Mg3AsSeS3 (Cmmm, #65); ML-r2SCAN meta-GGA; ħω_p 3.5 eV
Be3MoN4(010) surface (Pmn2_1, #31); ML-r2SCAN meta-GGA; specific surface energy 1.0 J m⁻²
Ru(10-10)–WSi2N4 monolayer interface; ML-r²SCAN+rVV10; ideal work of separation (unrelaxed) 0.6 J m⁻²
Zn(0001) on KTaO3(110) (cubic perovskite structure); ML-r²SCAN+rVV10 with HSE06 band edges; electron Schottky barrier -0.5 eV
La5GaFeSb(111) surface (I4/mcm, #140); ML-r²SCAN+rVV10; specific surface energy 1.0 J m⁻²
BaMoO4(101) (I4_1/a)/MgI2(0001) (P-3m1) interface; ML-r²SCAN+rVV10 (remark: this method failed a lab check); work of separation per unit area 0.3 J m⁻²
YPd3 on CdZnTe2(110); ML-r²SCAN with HSE06 band edges (remark: this method failed a lab check); electron Schottky barrier 0.5 eV
Cd3SeS2 (Fdd2, #43), S_{i}, under the most favorable growth conditions for the defect; ML-r²SCAN+rVV10 with HSE06 band edges (remark: further charges may be stable); defect formation energy with EF halfway between the VBM and CBM 1.5 eV
glassy Al0.65Si0.35OxNy (N/(N+O) = 0.37); ML-HSE06 hybrid DFT (remark: a learned potential made the glass); predicted Eg including tail states 4.2 eV
crystalline Nb3TaN4/a-Al2O3; ML-r2SCAN meta-GGA (remark: a learned potential made the glass); work of separation W_sep without relaxation 1.0 J m⁻²
NiSi2(111)–Bi2Se3 monolayer interface; ML-r²SCAN+rVV10; ideal work of separation (unrelaxed) 0.5 J m⁻²
La3Y8Cr4ThN20 (P422); ML-r2SCAN meta-GGA; formation energy from the elements -1.5 eV/atom
Ce2Ru3Cu3Au4(10-1) surface (P2/m, #10); ML-r2SCAN meta-GGA; specific surface energy 1.3 J m⁻²
Ba3ZnO4 (Pm), interstitial Ba, in the growth that favours it most; ML-r²SCAN with HSE06 band edges (remark: further charges may be stable); defect formation energy with EF halfway between the VBM and CBM 2.9 eV
glassy Si0.83Al0.1B0.07OxNy (N/(N+O) = 0.36); ML-r²SCAN+rVV10 (remark: a learned potential made the glass); ΔE_form -2.2 eV/atom
ZnCN3H6I3(01-1) surface (P1, #1), from the bulk band edges; ML-r2SCAN meta-GGA; valence band maximum below the vacuum level 6.1 eV